Machine-learning estimates for materials that may not exist:

When interstitial S in GaSF (space group Pnnm) (in the growth that favours it most) is calculated with ML-r2SCAN+rVV10 with HSE06 band edges (remark: further charges may be stable), the formation energy with the Fermi level at midgap is 1.90 eV.
We ran an ML model of the study of a defect (r2SCAN+rVV10, against HSE06's band edges, with one trapped carrier's self-interaction removed) on Li on Cd's site in Mg3CdSe4 (space group P-43m) (remark: further charges may be stable) and found that its defect formation energy (DFE) with E_F at the center of the band gap, under defect-favoring growth conditions is 0.38 eV.